{"formula": "single-layer phosphorene/Pd(111) interface", "xc": "ML-r²SCAN+rVV10 with HSE06 band edges", "remark": "this method failed a lab check", "n-type Schottky barrier [eV]": 0.5}
{"formula": "single-layer SnS/NbSe2 interface", "xc": "ML-r²SCAN+rVV10 with HSE06 band edges", "remark": "this method failed a lab check", "n-type Schottky barrier [eV]": 1.9}
{"formula": "single-layer phosphorene/TaN(110) interface", "xc": "ML-r²SCAN+rVV10 with HSE06 band edges", "remark": "this method failed a lab check", "n-type Schottky barrier [eV]": 0.6}
{"formula": "single-layer Sb2Te3/MoSi2(110) interface", "xc": "ML-r²SCAN+rVV10 with HSE06 band edges", "remark": "this method failed a lab check", "n-type Schottky barrier [eV]": -0.2}
{"formula": "monolayer SnO on VN(100)", "xc": "ML-r²SCAN+rVV10 with HSE06 band edges", "remark": "this method failed a lab check", "n-type Schottky barrier [eV]": 1.4}
{"formula": "single-layer MoTe2/Cu3Au(111) interface", "xc": "ML-r²SCAN+rVV10 with HSE06 band edges", "remark": "this method failed a lab check", "n-type Schottky barrier [eV]": 0.5}
{"formula": "single-layer GeS/Ir(111) interface", "xc": "ML-r²SCAN+rVV10 with HSE06 band edges", "remark": "this method failed a lab check", "n-type Schottky barrier [eV]": 1.0}
{"formula": "single-layer BiOBr/Hf(0001) interface", "xc": "ML-r²SCAN+rVV10 with HSE06 band edges", "remark": "this method failed a lab check", "n-type Schottky barrier [eV]": -0.7}
{"formula": "single-layer BiOI/NbC(100) interface", "xc": "ML-r²SCAN+rVV10 with HSE06 band edges", "remark": "this method failed a lab check", "n-type Schottky barrier [eV]": -0.6}
{"formula": "single-layer ZrNCl/Ni(100) interface", "xc": "ML-r²SCAN+rVV10 with HSE06 band edges", "remark": "this method failed a lab check", "n-type Schottky barrier [eV]": 0.1}
{"formula": "single-layer SnS2/Au(111) interface", "xc": "ML-r²SCAN+rVV10 with HSE06 band edges", "remark": "this method failed a lab check", "n-type Schottky barrier [eV]": 0.2}
{"formula": "single-layer arsenene/Ir(100) interface", "xc": "ML-r²SCAN+rVV10 with HSE06 band edges", "remark": "this method failed a lab check", "n-type Schottky barrier [eV]": 1.0}